Machine-learning estimates, not calculations

ML-estimated r²SCAN+rVV10 predicts that P4/nmm AgLaOS(001) on F-43m TaRuSb(100) has a work of separation W_sep of 2.03 J/m2.

ML-estimated r²SCAN+rVV10 gives P21/m ZrTe3(001) on Pnma SrZrO3(001) (remark: this method failed a lab check: work of separation) a work of separation W_sep of 0.45 J/m2.

ML-estimated r²SCAN+rVV10 gives a film of YIr2 (111) [Fd-3m] on Ti2GaN (0001) [P6_3/mmc] a work of separation W_sep of 4.35 J/m2.

ML-estimated r²SCAN+rVV10 predicts that a film of CaZn2As2 (10-11) [P-3m1] on SrMg2Sb2 (0001) [P-3m1] has a work of separation W_sep of 0.8 J/m2.

ML-estimated r²SCAN+rVV10 gives a film of GdSb (100) [Fm-3m] on V2AlC (10-10) [P6_3/mmc] a work of separation W_sep of 1.75 J/m2.

ML-estimated r²SCAN+rVV10 gives I4/mmm HfH2(101) on Cmce Ga(111) a work of separation W_sep of 2.02 J/m2.

ML-estimated r²SCAN+rVV10 predicts that I4/mcm CuAl2(211) on P-3m1 Sc2C(01-11) has a work of separation W_sep of 2.57 J/m2.

ML-estimated r²SCAN+rVV10 predicts that a film of Pt6Si5 (001) [P2_1/m] on BaF2 (110) [Fm-3m] (remark: this method failed a lab check: work of separation) has a work of separation W_sep of 0.79 J/m2.

ML-estimated r²SCAN+rVV10 gives a film of PdHg (101) [P4/mmm] on PbBr2 (100) [Pnma] (remark: this method failed a lab check: work of separation) a work of separation W_sep of 0.38 J/m2.

ML-estimated r²SCAN+rVV10 predicts that Pm-3m SrMg(100) on P4/nmm LaOBr(001) (remark: this method failed a lab check: work of separation) has a work of separation W_sep of 0.4 J/m2.

ML-estimated r²SCAN+rVV10 predicts that the interface between Sn (100) and YAlO3 (010) (orthorhombic perovskite structure) (remark: this method failed a lab check: a work of adhesion's change between two substrates) has a work of separation W_sep of 1.25 J/m2.

ML-estimated r²SCAN+rVV10 gives P63/mmc TaS2(0001) on Fm-3m K2Te(110) (remark: this method failed a lab check: work of separation) a work of separation W_sep of 0.45 J/m2.

ML-estimated r²SCAN+rVV10 predicts that a film of YTaO4 (010) [P2/c] on Pr2O3 (0001) [P-3m1] has a work of separation W_sep of 1.48 J/m2.

ML-estimated r²SCAN+rVV10 gives a film of MoP (10-10) [P-6m2] on Ca3PN (100) [Pm-3m] (remark: this method failed a lab check: work of separation) a work of separation W_sep of 2.04 J/m2.

ML-estimated r²SCAN+rVV10 gives a film of Bi2OS2 (001) [P4/nmm] on ZnTe (100) [F-43m] a work of separation W_sep of 0.34 J/m2.

ML-estimated r²SCAN+rVV10 predicts that a film of NbN (100) [Fm-3m] on NbAu2 (10-10) [P6/mmm] has a work of separation W_sep of 2.98 J/m2.